orthorhombic Y4C5(010) on a cubic Hg3S2Cl2(100) substrate
functional: ML-r²SCAN+rVV10 with HSE06 band edges
remark: this method failed a lab check
barrier height Φ_Bn: 0.42 eV

cubic TbHg(110) on a cubic potassium chloride (100) substrate, fit 2
functional: ML-r²SCAN+rVV10 with HSE06 band edges
remark: this method failed a lab check; 4f levels left out
barrier height Φ_Bn: 1.09 eV

cubic TbHg(110) on a hexagonal InGaO3(0001) substrate
functional: ML-r²SCAN+rVV10 with HSE06 band edges
remark: this method failed a lab check; 4f levels left out
barrier height Φ_Bn: -0.45 eV

Pm-3m FeCo(110) on P3221 SiO2(10-10)
functional: ML-r²SCAN+rVV10 with HSE06 band edges
remark: this method failed a lab check
barrier height Φ_Bn: 3.61 eV

tetragonal zirconium monosulfide (001) on an anti-K2NiF4-type Ca4Bi2O(001) substrate
functional: ML-r²SCAN+rVV10 with HSE06 band edges
remark: this method failed a lab check
barrier height Φ_Bn: 0.78 eV

Fm-3m VH2(111) on F-43m InP(110)
functional: ML-r²SCAN+rVV10 with HSE06 band edges
remark: this method failed a lab check
barrier height Φ_Bn: 0.20 eV

hexagonal Hf5Al3N(0001) on a cubic boron phosphide (111)A substrate, fit 3
functional: ML-r²SCAN+rVV10 with HSE06 band edges
remark: this method failed a lab check
barrier height Φ_Bn: 0.86 eV

Pmmn TaNi3(010) on Imma Zn2SnO4(101) [spinel (111)]
functional: ML-r²SCAN+rVV10 with HSE06 band edges
remark: this method failed a lab check
barrier height Φ_Bn: -0.26 eV

Fd-3m PrPt2(100) on Pna21 CdP2(010)
functional: ML-r²SCAN+rVV10 with HSE06 band edges
remark: this method failed a lab check; 4f levels left out
barrier height Φ_Bn: 1.14 eV

hexagonal SrAg5(11-21) on a rhombohedral zinc hexafluorostannate (01-12) substrate
functional: ML-r²SCAN+rVV10 with HSE06 band edges
remark: this method failed a lab check
barrier height Φ_Bn: 0.26 eV

rock-salt niobium nitride (100) on a trigonal BaMg2Sb2(0001) substrate
functional: ML-r²SCAN+rVV10 with HSE06 band edges
remark: this method failed a lab check
barrier height Φ_Bn: 0.28 eV

H-phase Ti2AlN(0001) on an orthorhombic magnesium germanium nitride (010) substrate
functional: ML-r²SCAN+rVV10 with HSE06 band edges
remark: this method failed a lab check
barrier height Φ_Bn: 1.17 eV